{"compound": "InGaAs₂(110)–PdSn₄ interface", "method": "ML-r²SCAN", "interface energy [J/m²]": 0.54}
{"compound": "ReSi on AlN(10-10)", "method": "ML-r²SCAN", "interface energy [J/m²]": 2.41}
{"compound": "HfZn2 on InGaAs2(001)", "method": "ML-r²SCAN", "interface energy [J/m²]": 0.24}
{"compound": "Ge(111)–Cu interface", "method": "ML-r²SCAN", "interface energy [J/m²]": 0.91}
{"compound": "AuGa on Si(110), with segregated Al", "method": "ML-r²SCAN", "interface energy [J/m²]": 0.65}
{"compound": "Si(001)–RuO₂ interface, with segregated Be", "method": "ML-r²SCAN", "interface energy [J/m²]": -4.05}
{"compound": "ZnO(0001)–TaB₂ interface", "method": "ML-r²SCAN", "interface energy [J/m²]": -1.64}
{"compound": "c-BN(001)–PdSn₃ interface", "method": "ML-r²SCAN", "interface energy [J/m²]": 4.64}
{"compound": "RuB2 on AlP(001)", "method": "ML-r²SCAN", "interface energy [J/m²]": 1.56}
{"compound": "CdS(0001)–TiSb interface", "method": "ML-r²SCAN", "interface energy [J/m²]": -0.26}
{"compound": "InAlP₂(001)–Nb₃Ga interface", "method": "ML-r²SCAN", "interface energy [J/m²]": -0.03}
{"compound": "RuB2 on GaAs(001)", "method": "ML-r²SCAN", "interface energy [J/m²]": 1.64}
{"compound": "Nb3Sb on BeTe(001)", "method": "ML-r²SCAN", "interface energy [J/m²]": 1.05}
{"compound": "InAlP₂(110)–CaSi interface", "method": "ML-r²SCAN", "interface energy [J/m²]": -0.43}
{"compound": "AlGaN₂(0001)–Ti₂In₅ interface", "method": "ML-r²SCAN", "interface energy [J/m²]": 0.76}
{"compound": "AlGaN₂(000-1)–Sc₃In interface", "method": "ML-r²SCAN", "interface energy [J/m²]": -2.31}